Output of a DFT surrogate for materials that may not exist:

When Ga on the P site (Ga_P) in cubic ordered GaAs0.5P0.5 [I213] (at the chemical potential limit most favorable to the defect) is calculated with ML-r²SCAN with HSE06 band edges (remark: further charges may be stable), the formation energy with Fermi level in mid gap is 1.24 eV.

When a Td-MoTe2 contact to ML MoSSe (S side down) is calculated with ML-r²SCAN+rVV10, the unrelaxed work of separation is 0.28 J/m².

We ran ML-r²SCAN+rVV10 on Ge24Sb33Te27Se16 glass (at.%) (remark: a learned potential made the glass) and found that its density is 5.57 g/cm³.

We ran ML-r2SCAN on W3Fe on amorphous HfO2 (remark: a learned potential made the glass) and found that its unrelaxed work of separation is 3.01 J/m².